Surrogate-model predictions

| crystal | method | remark | result |
|---|---|---|---|
| cubic VIr3 (111) deposited on orthorhombic Sr2Si (100) | ML-r2SCAN+rVV10 | this method failed a lab check: work of separation | work per unit area to separate the interface into two free surfaces 1.68 J/m^2 |
| cubic TiRu (110) deposited on tetragonal PdS (110) | ML-r2SCAN+rVV10 | this method failed a lab check: work of separation | work per unit area to separate the interface into two free surfaces 2.85 J/m^2 |
| orthorhombic Ni3B (010) deposited on cubic CdF2 (111) | ML-r2SCAN+rVV10 | this method failed a lab check: work of separation | work per unit area to separate the interface into two free surfaces 1.32 J/m^2 |
| tetragonal Ga2Te5 (121) deposited on orthorhombic Ba2PdF6 (100) | ML-r2SCAN+rVV10 | - | work per unit area to separate the interface into two free surfaces 0.38 J/m^2 |
| Ag(111) on Ta2Si(112) (CuAl2 structure) | ML-r2SCAN+rVV10 | this method has passed no lab check, and failed one on pairs that react | reversible work per unit area to separate the interface into two free surfaces 2.52 J/m^2 |
| orthorhombic Mg2SiO4 (100) deposited on cubic PbTe (100) | ML-r2SCAN+rVV10 | - | work per unit area to separate the interface into two free surfaces 0.62 J/m^2 |
| Pm-3m VTc(100) on R-3m TlSbTe2(11-20) | ML-r2SCAN+rVV10 | this method failed a lab check: work of separation | work per unit area to separate the interface into two free surfaces 2.55 J/m^2 |
| C2/m TaAs2(20-1) on Fm-3m LuS(100) | ML-r2SCAN+rVV10 | - | work per unit area to separate the interface into two free surfaces 2.03 J/m^2 |
| cubic Ag (100) deposited on tetragonal HfO2 (100) | ML-r2SCAN+rVV10 | this method failed a lab check: work of separation | work per unit area to separate the interface into two free surfaces 0.88 J/m^2 |
| interface between Pb (001) and Hf-terminated aluminium diboride-structured HfB2 (0001) | ML-r2SCAN+rVV10 | this method has passed no lab check, and failed one on pairs that react | reversible work per unit area to separate the interface into two free surfaces 2.49 J/m^2 |
| cubic Pt (110) deposited on orthorhombic NiSb2 (110) | ML-r2SCAN+rVV10 | - | work per unit area to separate the interface into two free surfaces 3.85 J/m^2 |
| cubic NiAl (110) deposited on monoclinic Nb2Se (100) | ML-r2SCAN+rVV10 | - | work per unit area to separate the interface into two free surfaces 2.09 J/m^2 |
| tetragonal IrO2 (110) deposited on cubic K2SnCl6 (100) | ML-r2SCAN+rVV10 | this method failed a lab check: work of separation | work per unit area to separate the interface into two free surfaces 0.85 J/m^2 |
| hexagonal BaAg5 (11-21) deposited on monoclinic YNbO4 (010) | ML-r2SCAN+rVV10 | this method failed a lab check: work of separation | work per unit area to separate the interface into two free surfaces 0.7 J/m^2 |
| hexagonal Ta2GaC (0001) deposited on cubic CaF2 (110) | ML-r2SCAN+rVV10 | this method failed a lab check: work of separation | work per unit area to separate the interface into two free surfaces 0.79 J/m^2 |
| cubic TiIr3 (100) deposited on cubic Li2S (110) | ML-r2SCAN+rVV10 | this method failed a lab check: work of separation | work per unit area to separate the interface into two free surfaces 1.74 J/m^2 |
| rhombohedral PdCoO2 (01-15) deposited on orthorhombic ZrGe (010) | ML-r2SCAN+rVV10 | - | work per unit area to separate the interface into two free surfaces 3.61 J/m^2 |
| orthorhombic ScGe (010) deposited on cubic InSb (110) | ML-r2SCAN+rVV10 | this method failed a lab check: work of separation | work per unit area to separate the interface into two free surfaces 1 J/m^2 |
| Fm-3m KF(100) on P-1 Nb2Se9(001) | ML-r2SCAN+rVV10 | - | work per unit area to separate the interface into two free surfaces 0.17 J/m^2 |
| tetragonal VNi3 (112) deposited on tetragonal Si3Ge (112) [diamond structure (110)] | ML-r2SCAN+rVV10 | this method failed a lab check: work of separation | work per unit area to separate the interface into two free surfaces 3.75 J/m^2 |
| hexagonal WC (10-10) deposited on tetragonal ZnSnAs2 (110) | ML-r2SCAN+rVV10 | this method failed a lab check: work of separation | work per unit area to separate the interface into two free surfaces 1.64 J/m^2 |
| interface between Mo (110) and β-NaFeO2-structured MgSiN2 (100) | ML-r2SCAN+rVV10 | this method failed its lab check | reversible work per unit area to separate the interface into two free surfaces 2.54 J/m^2 |
| hexagonal BN (0001) deposited on cubic ScPtSb (110) | ML-r2SCAN+rVV10 | - | work per unit area to separate the interface into two free surfaces 0.36 J/m^2 |
| hexagonal Nb3S4 (10-10) deposited on tetragonal Na4OI2 (001) | ML-r2SCAN+rVV10 | this method failed a lab check: work of separation | work per unit area to separate the interface into two free surfaces 0.57 J/m^2 |